Estimated by a model fitted to DFT

| Formula | Symmetry | Case | Functional | Result |
|---|---|---|---|---|
| zinc-blende GaAs | - | one Ge atom in place of a host Ga atom paired with the Sn-on-Ga substitution at nearest-neighbour distance | surrogate HSE06 | reaction energy gain for Ge_Ga(+1) + Sn_Ga(+1) → Ge_Ga–Sn_Ga(+2) -0.28 eV |
| zinc-blende CdTe | F-43m | Al substituting for Cd adjacent to I on the Te sublattice | estimated HSE06 | binding energy of the complex formed via Al_Cd(+1) + I_Te(+1) → Al_Cd–I_Te(+2) -0.35 eV |
| diamond-cubic Ge | Fd-3m | substitutional Bi on the Ge site next to the Ti_Ge substitutional defect | ML-predicted HSE06 | complex binding energy for total charge +1 0.14 eV |
| m-HfO2 | - | pair made of a vanadium interstitial defect and a lanthanum-on-hafnium substitution | ML-predicted HSE06 | pair binding energy (energy released on pairing) for La_Hf′ + vanadium_i′ ⇌ (La_Hf-vanadium_i)′′ 0.16 eV |
| zinc-blende InP | F-43m | Co interstitial beside Se in place of one P atom | surrogate HSE06 | binding energy for E_F pinned at the valence band's top -0.64 eV |
| cubic In2O3 | - | Ta on the In sublattice and the Si-on-In substitution side by side | estimated HSE06 | binding energy (positive if they attract) (Si_In(+1) + Ta_In(+2) → Si_In–Ta_In(+3)) -0.09 eV |
| β-Si3N4 | - | one Mg atom in place of a host Si atom paired with Sn substituting for Si at nearest-neighbour distance | surrogate HSE06 | charge-conserving binding energy for Mg_Si(0) + Sn_Si(0) → Mg_Si–Sn_Si(0) 0.33 eV |
| In0.5Ga0.5As, with In and Ga in alternate (001) planes (the real alloy is mostly random) | - | Hf on Ga's site next to Y on In's site | ML-estimated HSE06 | binding energy (positive if they attract) (Hf_Ga(+1) + Y_In(0) → Hf_Ga–Y_In(+1)) 0 eV |
| cubic Sc2O3 | - | Y on the Sc sublattice and H at an interstitial site side by side | surrogate HSE06 | fixed-charge binding energy for Y_Sc(0) + H_i(+1) → Y_Sc–H_i(+1) 0.05 eV |
| HfZrO4 | Pc | one Sc atom in place of a host Hf atom paired with the Si_Zr substitutional defect at nearest-neighbour distance, an ordered alloy | ML-predicted HSE06 | Fermi-level-dependent binding energy at the conduction band's bottom -0.13 eV |
| rutile GeO2 | - | Si on the O sublattice with one B atom in place of a host Ge atom as its nearest neighbour | estimated HSE06 | binding energy (positive if they attract) (B_Ge(-1) + Si_O(0) → B_Ge–Si_O(-1)) 1.12 eV |
| InGaZnO4 | P2/m | Ca on Zn's site next to Mg on In's site, an ordered alloy | ML-predicted HSE06 | association energy for Ca_Zn(0) + Mg_In(-1) → Ca_Zn–Mg_In(-1) 0.04 eV |
| α-Al2O3 | - | single Be interstitial as a nearest neighbour of the Al monovacancy | surrogate HSE06 | complex binding energy, v_Al(-3) + Be_i(+2) → v_Al–Be_i(-1) 4.32 eV |
| tetragonal SrTiO3 | - | germanium atom occupying a titanium site next to the oxygen vacancy | estimated HSE06 | binding energy with the Fermi level at the host's own trapped hole's level 0.07 eV |
| monoclinic zirconia | - | chromium interstitial defect paired with a vanadium interstitial defect | surrogate DFT-HSE06 | binding energy (positive if they attract) (Cr_i(0) + vanadium_i(+1) → Cr_i–vanadium_i(+1)) 0.82 eV |
| orthorhombic Si2N2O | - | N_i-O_i pair | ML-HSE06 | defect-pair binding energy for N_i(-1) + O_i(-1) → N_i–O_i(-2) 0.69 eV |